Approximate values from a learned model for possibly hypothetical materials (not simulated directly)

ML-RPBE run on (102)-oriented Y10GaSiNi3 surface [P4/mmm, No. 123] finished: E_ad of H using RPBE = -0.95 eV
ML-BEEF-vdW, on RPBE's structures run on (0001)-oriented Ni2Tc3MnSc2 surface [R32, No. 155] finished: O adsorption energy (BEEF-vdW) = -1.71 eV
an ML model of the study of adsorption in HSE06+D4 (starting from r2SCAN's structures) run on (110)-oriented CeCo2O6 surface [P42/mnm, No. 136] finished: HSE06-D4 adsorption energy of COOH = -1.28 eV
ML-r2SCAN run on (310)-oriented Rh4Mg4Ca5 surface [I4/m, No. 87] finished: F adsorption energy (r2SCAN) = -2.73 eV